Surrogate-model predictions

diamond cubic Si [Fd-3m], interstitial Cr next to interstitial K by estimated DFT-HSE06 → binding energy (positive if they attract) (between neutral defects) 0.31 eV
monoclinic HfO2 [P21/c], Lu on Hf's site next to interstitial Na by estimated DFT-HSE06 → binding energy (positive if they attract) (Fermi level at the host's own trapped hole's level) 0 eV
α-quartz SiO₂, pair made of an interstitial Li atom and an Y substitutional on Si by ML-DFT-HSE06 → binding energy (positive if they attract) (between neutral defects) 7.01 eV
alpha-Al2O3 [R-3c], Ge on Al's site next to interstitial Co by ML-estimated DFT-HSE06 → binding energy (positive if they attract) (Ge_Al(-2) + Co_i(-1) → Ge_Al–Co_i(-3)) 1.27 eV
Si2N2O [Cmc21], Nb on Si's site next to O on N's site by ML-predicted DFT-HSE06 → binding energy (positive if they attract) (Nb_Si(+1) + O_N(+1) → Nb_Si–O_N(+2)) -0.51 eV
4H-SiC [P63mc], P on C's site next to interstitial Fe by ML-predicted DFT-HSE06 → binding energy (positive if they attract) (between neutral defects) 0.13 eV
β-Ga₂O₃, pair made of a Na substitutional on Ga and a La substitutional on Ga by estimated DFT-HSE06 → binding energy (positive if they attract) (La_Ga(0) + Na_Ga(+1) → La_Ga–Na_Ga(+1)) 0.71 eV
C [Fd-3m], vacancy of C next to interstitial Na by ML-DFT-HSE06 → binding energy (positive if they attract) (v_C(-1) + Na_i(+1) → v_C–Na_i(0)) 4.27 eV